Properties predicted by machine learning for real and hypothetical materials (not simulated directly):

an IrMg/a-HfSiO$_{4}$ gate stack was studied in ML-r²SCAN (remark: a learned potential made the glass), where its ideal work of separation with unrelaxed surfaces equals 1.74 J/m^2.
Within ML-r²SCAN, a largely disordered IrTi/a-HfO$_{2}$ gate stack (remark: a learned potential made the glass) is found to have an ideal work of separation with unrelaxed surfaces of 4.16 J/m^2.
a Zr/a-Al$_{2}$O$_{3}$ gate stack, with 7 interfacial O atoms per nm² was studied in ML-r²SCAN (remark: a learned potential made the glass), where its ideal work of separation with unrelaxed surfaces equals 2.52 J/m^2.
a crystalline Ta$_{3}$Pd/a-HfO$_{2}$ gate stack, with 7 interfacial O atoms per nm² was studied in ML-r²SCAN (remark: a learned potential made the glass), where its ideal work of separation with unrelaxed surfaces equals 2.99 J/m^2.
Within ML-r²SCAN, AlTi on amorphous SiO2 (remark: a learned potential made the glass) is found to have an ideal work of separation with unrelaxed surfaces of 1.24 J/m^2.
Within ML-r²SCAN, a crystalline Zr$_{3}$FeN$_{4}$/a-HfO$_{2}$ gate stack, with 4.5 interfacial O atoms per nm² (remark: a learned potential made the glass) is found to have an ideal work of separation with unrelaxed surfaces of 4.79 J/m^2.
a LaTl/a-SiO$_{2}$ gate stack was studied in ML-r²SCAN (remark: a learned potential made the glass), where its ideal work of separation with unrelaxed surfaces equals 1.85 J/m^2.
Ru3Tl on amorphous HfO2 was studied in ML-r²SCAN (remark: a learned potential made the glass), where its ideal work of separation with unrelaxed surfaces equals 0.58 J/m^2.